Calculated results with some random noise added

C54 titanium disilicide, diffusion of interstitial fluorine / approximate r²SCAN / migration barrier (along [3 0 -1]): 0.92 eV
hexagonal boron nitride, diffusion of interstitial zinc, neutral charge state / approximate r²SCAN / migration barrier (within the (0 0 1) plane): 0.24 eV